# Approximate values from a learned model (not calculations)

According to ML-r2SCAN meta-GGA, a (211)-oriented MoAlB4 surface [Pbam] has a work function Φ of 4.65 eV.

According to ML-r2SCAN meta-GGA, a (100)-oriented Al5AgPtSr surface [Imm2] has a work function Φ of 4.13 eV.